Q: What does ML-r²SCAN with HSE06 band edges give for Si on the Sn site (Si_Sn) in ZrNiSn [F-43m] (growth conditions most conducive to defect formation) (remark: further charges may be stable)?
A: The formation energy with the Fermi level at midgap is 0.58 eV.

Task: estimate the ML-r²SCAN on a learned potential's paths result for Ta vacancy migration in Ta2WRu [Fm-3m] (path: the easiest).
Answer: diffusion barrier 2.10 eV

Q: What does ML-r²SCAN+rVV10 give for indium(101)/dititanium nitride (110) (anti-rutile structure) (remark: this method failed a lab check)?
A: The reversible work per unit area to separate the interface into two free surfaces is 2.59 J m-2.

Q: What does ML-DFT (r2SCAN) give for Lu6TiC2O15 [P21/c] (at 300 K)?
A: The κ_lat without phonon-isotope scattering is 3.20 W m-1 K-1.